Formula & Symmetry & Theory & Electron band mass [m_0] \\
\hline
Cs$_4$FeRuO$_6$ & Amm2 & ML-r2SCAN+U & 15 \\
FrK$_5$Br$_6$ & C2/m & ML-r2SCAN+rVV10 & 0.4 \\